At the ML-r2SCAN+U shifted to the HSE06 gap level, Cu$_{16}$Gd$_{7}$O$_{32}$W in No. 4 shows a birefringence at 589 nm of 0.62. At the ML-r2SCAN shifted to the HSE06 gap level, IrK$_{2}$O$_{6}$Ti$_{2}$ in No. 12 shows a birefringence at 589 nm of 0.76. According to ML-r2SCAN+rVV10 shifted to the HSE06 gap, C$_{4}$H$_{16}$N$_{2}$O$_{8}$S$_{2}$Zn in No. 12 has a birefringence at 589 nm of 0.026. At the ML-r2SCAN shifted to the HSE06 gap level, Ba$_{2}$BiO$_{20}$Sc$_{11}$ in No. 8 shows a birefringence at 589 nm of 0.034. At the ML-r2SCAN+rVV10 shifted to the HSE06 gap level, Cl$_{8}$HgLi$_{2}$Pu in No. 10 shows a birefringence at 589 nm of 0.219. At the ML-r2SCAN+U shifted to the HSE06 gap level, Fe$_{10}$Li$_{15}$O$_{32}$SbSr$_{4}$ in No. 162 shows a birefringence at 589 nm of 0.39. At the ML-r2SCAN shifted to the HSE06 gap level, Ca$_{3}$MgSn$_{2}$ in No. 72 shows a birefringence at 589 nm of 0.71. At the ML-r2SCAN shifted to the HSE06 gap level, BaEr$_{2}$Fe$_{2}$O$_{17}$Si$_{5}$ in No. 6 shows a birefringence at 589 nm of 0.036. According to ML-r2SCAN+rVV10 shifted to the HSE06 gap, In$_{2}$P$_{2}$Sr in No. 166 has a birefringence at 589 nm of 0.26. At the ML-r2SCAN shifted to the HSE06 gap level, KLiS$_{2}$Zn in No. 119 shows a birefringence at 589 nm of 0.041. At the ML-r2SCAN shifted to the HSE06 gap level, AgP4N7 in Pmn21, no. 31 shows a birefringence at 589 nm of 0.051. At the ML-r2SCAN shifted to the HSE06 gap level, Li$_{6}$N$_{4}$W in No. 186 shows a birefringence at 589 nm of 0.055.